Machine-learning estimates, not calculations

We ran ML-estimated HSE06 on the C–F complex (C(S)–Fᵢ) in 2H-tungsten disulfide (remark: shallow levels aren't counted) and found that its (−1/−2) thermodynamic transition level above the valence band edge is 1.27 eV.

When the Re–Cu complex (Re(Ga)–Cuᵢ) in zinc-blende gallium antimonide (space group F-43m) is calculated with ML-predicted HSE06 (remark: shallow levels aren't counted), the (+1/0) thermodynamic transition level above the valence band edge is 0.47 eV.

When Cd on Zr's site next to interstitial Cl in ZrSiO4 (space group I41/amd) is calculated with estimated HSE06 (remark: shallow levels aren't counted), the (−1/−2) thermodynamic transition level above the valence band edge is 4.24 eV.

We ran estimated HSE06 on the Al–Fe complex (Al(Ti)–Fe(Sr)) in antiferrodistortive strontium titanate (remark: shallow levels aren't counted) and found that its (+1/0) thermodynamic transition level above the valence band edge is 0.53 eV.

We ran ML-predicted HSE06 on the Ga–Cr complex (Ga(N)–Crᵢ) in 2H-aluminum nitride (remark: shallow levels aren't counted) and found that its (+1/0) thermodynamic transition level above the valence band edge is 3.07 eV.

When the Se–Zn complex (Se(O)–Zn(Ce)) in ceria (CeO₂) is calculated with ML-HSE06 (remark: shallow levels aren't counted), the (0/−2) thermodynamic transition level above the valence band edge is 1.82 eV.

When the Ge–H complex (Ge(Mo)–Hᵢ) in molybdenite (molybdenum disulfide) (space group P6₃/mmc) is calculated with ML-HSE06 (remark: shallow levels aren't counted), the (0/−1) thermodynamic transition level above the valence band edge is 0.09 eV.

When K on Ge's site next to Se on O's site in alpha-quartz GeO2 (space group P3121) is calculated with estimated HSE06 (remark: shallow levels aren't counted), the (0/−1) thermodynamic transition level above the valence band edge is 2.37 eV.

When the Na–Ta complex (Na(Zr)–Ta(Zr)) in monoclinic ordered Hf₀.₅Zr₀.₅O₂ (space group Pc) (compositionally ordered alloy) is calculated with ML-HSE06 (remark: shallow levels aren't counted), the (−3/−4) thermodynamic transition level above the valence band edge is 5.52 eV.

When the K–O complex (Kᵢ–Oᵢ) in α-quartz silica (space group P3₂21) is calculated with surrogate HSE06 (remark: shallow levels aren't counted), the (+1/0) thermodynamic transition level above the valence band edge is 2.78 eV.

When the Nb–Sr complex (Nb(Si)–Sr(Si)) in beta-silicon nitride is calculated with surrogate HSE06 (remark: shallow levels aren't counted), the (+1/0) thermodynamic transition level above the valence band edge is 1.24 eV.

When the C–Zn complex (C(Si)–Zn(Si)) in 4H-silicon carbide (space group P6₃mc) is calculated with estimated HSE06 (remark: shallow levels aren't counted), the (−1/−2) thermodynamic transition level above the valence band edge is 1.3 eV.

We ran ML-HSE06 on Mn on Al's site next to Zr on Al's site in α-Al2O3 (space group R-3c) (remark: shallow levels aren't counted) and found that its (−2/−3) thermodynamic transition level above the valence band edge is 8 eV.

We ran surrogate HSE06 on the Ba–C complex (Ba(Ga)–C(As)) in zinc-blende gallium arsenide (remark: shallow levels aren't counted) and found that its (0/−1) thermodynamic transition level above the valence band edge is 0.46 eV.

We ran surrogate HSE06 on the As–Ti complex (As(Hf)–Ti(Hf)) in ferroelectric orthorhombic hafnium oxide (remark: shallow levels aren't counted) and found that its (−1/−2) thermodynamic transition level above the valence band edge is 3.89 eV.

We ran ML-predicted HSE06 on Be on Sn's site next to Mn on Sn's site in rutile SnO2 (space group P42/mnm) (remark: shallow levels aren't counted) and found that its (0/−1) thermodynamic transition level above the valence band edge is 1.29 eV.

We ran surrogate HSE06 on the Cu–Sn complex (Cu(In)–Sn(In)) in zinc-blende indium phosphide (space group F-43m) (remark: shallow levels aren't counted) and found that its (0/−1) thermodynamic transition level above the valence band edge is 0.28 eV.

When the B–W complex (B(Ca)–W(Ca)) in cubic calcium fluoride (space group Fm-3m) is calculated with ML-predicted HSE06 (remark: shallow levels aren't counted), the (0/−1) thermodynamic transition level above the valence band edge is 7.37 eV.

When Ca on Be's site next to Hf on Be's site in wurtzite BeO (space group P63mc) is calculated with ML-predicted HSE06 (remark: shallow levels aren't counted), the (+2/+1) thermodynamic transition level above the valence band edge is 6.43 eV.

When the Mg–Ni complex (Mg(Zn)–Niᵢ) in wurtzite zinc oxide is calculated with ML-predicted HSE06 (remark: shallow levels aren't counted), the (+1/0) thermodynamic transition level above the valence band edge is 2.26 eV.

We ran estimated HSE06 on the Mn–vacancy complex (Mn(B)–V(N)) in c-boron nitride (remark: shallow levels aren't counted) and found that its (0/−1) thermodynamic transition level above the valence band edge is 3.93 eV.

When the Li–Li complex (Li(Zn)–Li(Zn)) in zinc-blende ZnSe (space group F-43m) is calculated with estimated HSE06 (remark: shallow levels aren't counted), the (−1/−2) thermodynamic transition level above the valence band edge is 0.33 eV.

We ran ML-estimated HSE06 on the As–F complex (As(O)–Fᵢ) in alpha-tin monoxide (space group P4/nmm) (remark: shallow levels aren't counted) and found that its (+1/0) thermodynamic transition level above the valence band edge is 0.09 eV.

We ran ML-HSE06 on S on O's site next to a vacancy of O in monoclinic ZrO2 (space group P21/c) (remark: shallow levels aren't counted) and found that its (0/−1) thermodynamic transition level above the valence band edge is 4.99 eV.

We ran ML-HSE06 on the Be–Sr complex (Be(Ga)–Sr(Ga)) in beta-gallium oxide (remark: shallow levels aren't counted) and found that its (+1/0) thermodynamic transition level above the valence band edge is 0.68 eV.

We ran estimated HSE06 on the Be–F complex (Be(Hf)–F(O)) in zircon-type hafnium silicate (remark: shallow levels aren't counted) and found that its (+2/+1) thermodynamic transition level above the valence band edge is 0.23 eV.

We ran surrogate HSE06 on the W–Li complex (W(Al)–Liᵢ) in rhombohedral lanthanum aluminate (remark: shallow levels aren't counted) and found that its (+4/+3) thermodynamic transition level above the valence band edge is 2.77 eV.

When the Mg–vacancy complex (Mg(Si)–V(N)) in sinoite (disilicon dinitride oxide) is calculated with surrogate HSE06 (remark: shallow levels aren't counted), the (+1/0) thermodynamic transition level above the valence band edge is 1.39 eV.

When In on Si's site next to a vacancy of Ge in zinc-blende SiGe (space group F-43m) (an ordered alloy) is calculated with estimated HSE06 (remark: shallow levels aren't counted), the (0/−1) thermodynamic transition level above the valence band edge is 0.11 eV.

When the Pt–F complex (Pt(Ge)–Fᵢ) in germanium-I is calculated with estimated HSE06 (remark: shallow levels aren't counted), the (−1/−2) thermodynamic transition level above the valence band edge is 0.73 eV.

When W on Ga's site next to interstitial Ga in InGaZnO4 (space group P2/m) (an ordered alloy) is calculated with ML-estimated HSE06 (remark: shallow levels aren't counted), the (+4/+3) thermodynamic transition level above the valence band edge is 1.93 eV.

When the Li–Ni complex (Liᵢ–Niᵢ) in hexagonal lanthanum oxide (space group P-3m1) is calculated with ML-predicted HSE06 (remark: shallow levels aren't counted), the (+4/+3) thermodynamic transition level above the valence band edge is 0.67 eV.